Estimated by a model fitted to DFT

cubic indium oxide, carbon–phosphorus defect pair (C_O–P_In) by estimated hybrid DFT (HSE06) => E_bind (positive means attraction) for (C_O-P_In)•••••••• formed from C_O•••••• + P_In•• -1.54 eV
HfO2 [P21/c], vanadium migration by the interstitial mechanism, monoclinic, charge +5 by estimated DFT (r2SCAN) => migration barrier 2.15 eV
cubic diamond (carbon), sulfur–antimony defect pair (S_C–Sb_C) by surrogate hybrid DFT (HSE06) (remark: shallow levels aren't counted) => (3+/2+) CTL above the VBM 0.96 eV
beta-gallium oxide [C2/m, monoclinic], sulfur–sodium defect pair (S_O–Na_i) by ML-predicted hybrid DFT (HSE06) (remark: shallow levels aren't counted) => (5+/3+) CTL above the VBM 0.88 eV
zircon-type ZrSiO4, migration of the arsenic interstitial, 5+ charge state by surrogate hybrid DFT (HSE06) => migration barrier 1.46 eV
ZrO2 [P42/nmc], N migration by the interstitial mechanism, tetragonal, charge -1 by ML-predicted hybrid DFT (HSE06) => migration barrier 1.37 eV
cubic boron nitride (BN) [F-43m, cubic], aluminum–fluorine defect pair (Al_B–F_N) by surrogate hybrid DFT (HSE06) => E_bind (positive means attraction) for Fermi energy at mid-gap 0.61 eV
β-silicon nitride [P6_3/m, hexagonal], calcium–germanium defect pair (Ca_Si–Ge_Si) by ML-predicted hybrid DFT (HSE06) => E_bind (positive means attraction) for neutral pair from neutral constituents 0.23 eV
diamond-cubic germanium, carbon–chromium defect pair (C_Ge–Cr_i) by estimated hybrid DFT (HSE06) => E_bind (positive means attraction) for (C_Ge-Cr_i)× formed from C_Ge× + Cr_i× 0.4 eV
wurtzite BeO [P63mc], In on Be's site next to interstitial N by surrogate hybrid DFT (HSE06) => E_bind (positive means attraction) for (In_Be-N_i)•• formed from In_Be• + N_i• -0.7 eV
zinc-blende GaAs [F-43m], Al on Ga's site next to N on As's site by ML-predicted hybrid DFT (HSE06) => E_bind (positive means attraction) for Fermi energy at mid-gap 0.27 eV
sinoite (disilicon dinitride oxide), hafnium–iron defect pair (Hf_Si–Fe_i) by ML-predicted hybrid DFT (HSE06) (remark: shallow levels aren't counted) => (1-/2-) CTL above the VBM 5.8 eV